Calculated results with some random noise added

## zinc-blende boron nitride (space group F$\bar{4}$3m), indium hopping between interstitial positions, charge state +3
approximate DFT-HSE06 results
remark: In r2SCAN a form with the displaced host atom further from the guest, or the host further rearranged, lies up to 0.3 eV below the lowest compact form
migration barrier (in all three dimensions): 5.08 eV

## SiC (space group P63mc), H migration by the interstitial mechanism, 4H, charge +1
approximate DFT-HSE06 results
migration barrier (within the (0 0 1) plane): 0.97 eV

## monoclinic hafnium dioxide (space group P2$_{1}$/c), $\mathrm{O_{i}}$-$\mathrm{O_{i}}$ complex
approximate DFT-HSE06 results
remark: O_i–O_i(-4) may not be converged
transition level above valence band (-2/-4): 2.48 eV

## hexagonal lanthanum(III) oxide, $\mathrm{Sr_{La}}$-$\mathrm{H_{i}}$ complex
approximate DFT-HSE06 results
transition level above valence band (0/-2): 3.87 eV